Estimated by a model fitted to DFT

crystal & method & remark & work of separation W$_{sep}$ [J m-2] \\
\hline
film of IrSi(101) on NaNO$_{3}$(0001) & ML-r2SCAN+rVV10 & this method failed a lab check: work of separation & 1.6 \\
C2/c Cu6Sn5(100) on Pm-3m VTc(110) & ML-r2SCAN+rVV10 & - & 3.1 \\
film of Cu(100) on InTaO$_{4}$(010) & ML-r2SCAN+rVV10 & this method failed a lab check: work of separation & 1.4 \\
film of PtTe$_{2}$(0001) on BAs(111)A & ML-r2SCAN+rVV10 & this method failed a lab check: work of separation & 0.5 \\
film of Ti$_{2}$AlN(0001) on ZnSiAs$_{2}$(110) & ML-r2SCAN+rVV10 & this method failed a lab check: work of separation & 3.2 \\
film of V(110) on Hf$_{3}$Ge$_{2}$(100) & ML-r2SCAN+rVV10 & - & 3.9 \\
film of LaZn(100) on Ir(110) & ML-r2SCAN+rVV10 & - & 4.8 \\
film of BiGaO$_{3}$(100) on AlF$_{3}$(01$\bar{1}$2) & ML-r2SCAN+rVV10 & - & 1.2 \\